Approximate values from a learned model for real and hypothetical materials (not first-principles results).

[ML-HSE06 with spin–orbit coupling] InxGa1−xAs (x = 0.625)/AlxGa1−xSb (x = 0.9375) heterojunction, pseudomorphic on Al0.1875Ga0.8125Sb(001) (remark: this method failed a lab check): conduction band lineup (Al0.9375Ga0.0625Sb measured from In0.625Ga0.375As) = 1.4 eV
[ML-r2SCAN] InZn3Al12Sr12Ba4 [Cmmm]: bulk modulus K = 29 GPa
[ML-r2SCAN with HSE06 band edges] yttrium(III) nitride (YN) [Pnnm], substitutional C on the N site, under the most favorable growth conditions for the defect (remark: further charges may be stable): energy of defect formation with the Fermi level at the gap centre = 1.3 eV
[ML-r2SCAN+rVV10] Y2N3(010) slab [C2/m]: VBM depth below vacuum = 3.1 eV
[ML-HSE06] Ti3Ta2Si6Sb3S8 [Fdd2]: predicted bandgap energy = 0.0 eV
[ML-r2SCAN] C12H16AgClN4O6 [P-42_1c]: effective mass of electrons = 8 m0
[ML-r2SCAN+rVV10] Y-Si-Nb-O glass (cation ratio Y:Si:Nb = 46:35:19) (remark: a learned potential made the glass): formation energy E_f = -3.4 eV per atom
[ML-HSE06] ordered BaBr1.5Cl0.5 [P-4m2]: electronic dielectric constant = 3.2
[ML-r2SCAN] PbNi2Tm2 [P4/mbm]: ρ(300 K) = 24 μΩ-cm
[ML-r2SCAN] LaLiTe2(0001) slab [P-3m1]: VBM depth below vacuum = 4.7 eV
[ML-r2SCAN] Al26.8Si10.4Hf2.8O46.8N13.2 glass (remark: a learned potential made the glass): dielectric constant κ (static) = 9
[ML-r2SCAN+rVV10 with HSE06 band edges] bixbyite-type In2O3(110)–Ir(001) interface: Schottky barrier Φ_n = 0.0 eV